Values estimated by a neural network.

When CuFeTb2C2 (P42/mnm) is calculated with ML-r²SCAN (remark: 4f moments left out), the energy gain of the FM state over the most stable alternative spin configuration is -103 meV per magnetic atom.

When OsSrCa3O6 (R-3) (at 300 K) is calculated with ML-r²SCAN, the median mean free path of heat carriers is 25 nm.

We ran ML-r²SCAN on Ir2NiCuZn12 (I4/m) and found that its absorptive part of the interband relative permittivity at 1 eV is 41.

When iron(III) niobate (Pna21) is calculated with ML-HSE06, the n is 2.4.